Estimates, from a fitted model

For each compound: ML-estimated band gap [eV]; ML-estimated bulk modulus K [GPa]; ML-estimated Debye characteristic temperature [K]; ML-estimated melting point [K]
SbCCl0.9F0.1 2.27 14.0 160 580
Al2C19O9F10 3.59 12.4 267 540
NaZn2BCl2O3 6.17 30.6 262 1000
B3CsCu2O7 2.65 44.5 332 1200
LiLaGeS4 3.18 42.2 275 1300
Nd0.1Sc0.9LaO3 5.72 166 509 2500
Li0.9K0.1AlSe2 4.03 39.2 262 1200
Hf0.93Y0.07O1.9 (Fm-3m) 5.84 209 459 2700
K0.77Tl3.23SnBr6 (Pbam) 2.58 16.3 114 600
K0.79Cs0.21Cl 8.14 17.5 200 980
Cr3Ho9S20Zn2 1.56 78 300 1700
Cs2Cu2ScSe4 1.91 29.0 189 1400
BaTiS2 0.72 58 294 1800
Mn0.95Co0.05Sb2O6 (P321) 1.81 133 442 1500
Ba0.01Sr0.99O 5.70 91 423 2700
Br4S 2.40 8.6 116 310
Cr2Cu2O5S2Sr3 2.21 95 356 1800
AsKS4Sr 2.86 22.7 219 1000
Pb0.8Sn0.2Se0.83Te0.17 0.10 48.6 182 1200
RbH2(BrO3)3 5.15 17.7 228 470
In3N9OSi4Sn 3.04 162 539 1800
Al4C4Sn 1.92 151 622 1700
KCu0.96Ag0.04Bi2S4 0.82 38.2 211 1000
Ca2O2Se2Sn 2.26 58 268 1400
Ba6Al4B9.66Er4.34O33 5.31 99 408 1700
Se0.92Sb0.08 1.65 16.0 154 530
TiCo0.56Ni0.44O3 2.25 179 565 1800
As4Ba6P6Se21 2.13 23.0 176 990
MoS1.33Se0.67 1.80 54 293 1500
Gd2Mn2O7 1.97 203 526 2000
NaInS1.4Se0.6 2.75 45.2 268 1200
In2MgSnTe6 0.92 24.7 164 890